Estimates for ideal, clean interfaces

Task: estimate the ML-predicted r2SCAN+rVV10 result for Sb<sub>2</sub>Te(0001) on an Al(111) substrate.
Answer: W<sub>sep</sub> 0.7 J/m²

Task: estimate the ML-predicted r2SCAN+rVV10 result for the Ti<sub>2</sub>N(110)–Ir(001) interface (remark: this method has passed no lab check, and failed one on pairs that react).
Answer: W<sub>sep</sub> 5.2 J/m²

Q: What does ML-predicted r2SCAN+rVV10 give for PdSi(101) on an AgAlS<sub>2</sub>(110) substrate (remark: this method failed a lab check: work of separation)?
A: The W<sub>sep</sub> is 1.1 J/m².

Task: estimate the ML-predicted r2SCAN+rVV10 result for Cu(111) on a LaCu<sub>2</sub>(0001) substrate.
Answer: W<sub>sep</sub> 3.1 J/m²

Task: estimate the ML-predicted r2SCAN+rVV10 result for the TaN-terminated tungsten carbide-type TaN(10−11)–Ce(111) interface (remark: this method has passed no lab check, and failed one on pairs that react).
Answer: W<sub>sep</sub> 3.5 J/m²

Q: What does ML-predicted r2SCAN+rVV10 give for 4H SiC(10-10) on a SrZn<sub>2</sub>P<sub>2</sub>(10-11) substrate?
A: The W<sub>sep</sub> is 1.3 J/m².

Q: What does ML-predicted r2SCAN+rVV10 give for Mg(0001) on a SiTe<sub>2</sub>(0001) substrate?
A: The W<sub>sep</sub> is 1.1 J/m².

Q: What does ML-predicted r2SCAN+rVV10 give for Na(100) on a ZnGeAs<sub>2</sub>(110) substrate (remark: this method failed a lab check: work of separation)?
A: The W<sub>sep</sub> is 1.3 J/m².

Q: What does ML-predicted r2SCAN+rVV10 give for I4/mmm In(101) on P3121 GaPO4(0001) (remark: this method failed a lab check: work of separation)?
A: The W<sub>sep</sub> is 1.5 J/m².

Q: What does ML-predicted r2SCAN+rVV10 give for Fm-3m TiN(100) on Fm-3m ScSe(100)?
A: The W<sub>sep</sub> is 0.8 J/m².

Task: estimate the ML-predicted r2SCAN+rVV10 result for Nb<sub>2</sub>GaC(0001) on a Sc<sub>3</sub>InN(100) substrate.
Answer: W<sub>sep</sub> 3.2 J/m²

Task: estimate the ML-predicted r2SCAN+rVV10 result for Fd-3m LiGa(100) on Pnnm In4Te3(010) (remark: this method failed a lab check: work of separation).
Answer: W<sub>sep</sub> 0.6 J/m²